Estimated by a model fitted to DFT

crystal; symmetry; system; functional; remark; result
3C-SiC; F-43m, cubic; vanadium interstitial paired with a Cu interstitial; estimated HSE06 hybrid DFT; -; pairing energy (energy released on pairing) for Cuᵢ⁺ + vanadiumᵢ⁺ → (Cuᵢ-vanadiumᵢ)²⁺ 0.39 eV
Ga₂O₃ (gallium oxide); C2/m, monoclinic; Mn–vacancy pair moving on the Ga sublattice, β-phase, q=-1; estimated HSE06 hybrid DFT; -; migration barrier 2.57 eV
baddeleyite-type HfO₂; -; Mn interstitial paired with a Sc-on-Hf substitution; ML-estimated HSE06 hybrid DFT; -; pairing energy (energy released on pairing) for neutral defects 3.43 eV
C; Fd-3m, cubic; substitutional Y paired with substitutional N; estimated HSE06 hybrid DFT; -; pairing energy (energy released on pairing) for N_C⁻ + Y_C⁻ → (N_C-Y_C)²⁻ 2.13 eV
α-Al₂O₃; -; C interstitial paired with a Be-on-Al substitution; surrogate HSE06 hybrid DFT; shallow levels aren't counted; transition level ε(+/3+) measured from the VBM 2.73 eV
zinc blende SiGe; F-43m, cubic; S-on-Si substitution paired with an As-on-Ge substitution, alloy in an ordered configuration; surrogate HSE06 hybrid DFT; -; pairing energy (energy released on pairing) for As_Ge⁺ + S_Si⁰ → (As_Ge-S_Si)⁺ 0.81 eV
Ge; Fd-3m, cubic; Ru hopping between interstitial positions, diamond-cubic, q=+1; surrogate r2SCAN meta-GGA; -; migration barrier 0.59 eV
A-La₂O₃; -; Zn-on-La substitution paired with a Fe-on-La substitution; surrogate HSE06 hybrid DFT; -; pairing energy (energy released on pairing) for neutral defects 0.5 eV
rock salt MgO; -; vanadium interstitial paired with a Ti-on-Mg substitution; ML-estimated HSE06 hybrid DFT; -; pairing energy (energy released on pairing) for Ti_Mg⁰ + vanadiumᵢ⁰ → (Ti_Mg-vanadiumᵢ)⁰ 0.92 eV
antiferrodistortive SrTiO₃; -; La-on-Sr substitution paired with a Hf-on-Sr substitution; surrogate HSE06 hybrid DFT; -; pairing energy (energy released on pairing) for neutral defects -0.09 eV
ZrSiO₄; I4₁/amd, tetragonal; Te hopping between interstitial positions, zircon-type, q=0; ML-predicted HSE06 hybrid DFT; -; migration barrier 0.38 eV
WS2; P63/mmc; Ta migration by the interstitial mechanism, bulk 2H, charge +2; ML-r2SCAN meta-GGA; -; migration barrier 1.53 eV
LiTaO₃ (lithium tantalum oxide); R3c, rhombohedral; Au hopping between interstitial positions, rhombohedral, q=-1; ML-estimated HSE06 hybrid DFT; -; migration barrier 1.13 eV
InGaZnO4; P2/m; Al on Zn's site next to Y on In's site, an ordered alloy; ML-estimated HSE06 hybrid DFT; -; pairing energy (energy released on pairing) for Al_Zn⁺ + Y_In⁰ → (Al_Zn-Y_In)⁺ 0.05 eV
TiO2; I41/amd; Se migration by the vacancy mechanism, anatase, on O's site, paired with a vacancy of O, charge +2; ML-estimated r2SCAN meta-GGA; -; migration barrier 2.15 eV
GaP; F-43m; Br migration by the interstitial mechanism, zinc-blende, charge +1; ML-estimated HSE06 hybrid DFT; -; migration barrier 1.31 eV